Formula; Method; Remark; Contact angle [degrees]
Cd(0001)/SiO₂(110) (rutile type); ML-r²SCAN+rVV10; this method failed a lab check; 81
Ga(010)/Al-terminated 211 MAX-type V₂AlC(0001); ML-r²SCAN+rVV10; this method failed a lab check; 52